* amorphous Sb19Si8S73: ML-r2SCAN+D3 (remark: a learned potential made the glass) predicted energy gap excluding band tails 1.77 eV
* amorphous Hf45Lu29Nb26 oxide: ML-r2SCAN+rVV10 (remark: a learned potential made the glass) Young modulus 120 GPa
* amorphous Hf81Ba12Mg7 oxynitride with 50% N: ML-r2SCAN+rVV10 (remark: a learned potential made the glass) ΔE_f -2.62 eV atom⁻¹
* ZrRu2/AlP(001) metal-semiconductor junction: ML-r2SCAN interfacial energy per unit area (γ_int) 0.39 J/m2
* Ca7Ga3FeSi6O25 (space group C2): ML-r2SCAN+U (remark: without LO-TO splitting) highest optical phonon frequency at Γ 1054 1/cm
* β-(Al0.125Ga0.875)2O3/β-Ga2O3 interface on β-Al1.5In0.25Ga0.25O3(010): an ML model of a dielectric-dependent hybrid + spin-orbit coupling (remark: this method failed a lab check) E_v(β-Al0.25Ga1.75O3) - E_v(β-Ga2O3) 0.03 eV
* Hf3Rh5/β-Ga2O3(-201) metal-semiconductor junction: ML-r2SCAN with HSE06 band edges (remark: this method failed a lab check) n-type SBH -0.07 eV
* Ca3Si2C4N6O6 (space group R3c): ML-r2SCAN total (electronic + ionic) dielectric constant 8.0
* amorphous Hf74Ti17Ta9 oxide: ML-r2SCAN+rVV10 (remark: a learned potential made the glass) mass density ρ_m 8.52 g/cm^3
* β-Al1.25In0.25Ga0.5O3/β-Al0.75In0.25GaO3 interface on β-In0.25Ga1.75O3(010): an ML model of a dielectric-dependent hybrid + spin-orbit coupling (remark: this method failed a lab check) E_v(β-Al1.25In0.25Ga0.5O3) - E_v(β-Al0.75In0.25GaO3) -0.15 eV
* Y9MgTi5Cu3O29 (space group P3): ML-r2SCAN modulus of elasticity in shear 81 GPa
* (11-20) Zn(OH)Br surface (space group P3m1): ML-r2SCAN specific surface energy 0.26 J/m2